Approximate values from a learned model for known or invented materials (not calculations).

Calculations on Ba4HfTi3Si4 [P-6] with ML-DFT-r2SCAN yield an interband ε2 (0.75 eV) of 23.6.
With ML-DFT-r2SCAN, we obtain for KZrVCoS4 [R3m] an interband ε2 (0.75 eV) of 5.02.